Surrogate-model predictions for materials that may not exist (not simulated directly)

Calculations on KCa3Lu12C4O12 [P-3] with ML-r2SCAN yield a bulk over shear modulus of 1.5.
Calculations on Ca2PdAl4Sn2 [I4/mmm] with ML-r2SCAN yield a bulk over shear modulus of 1.9.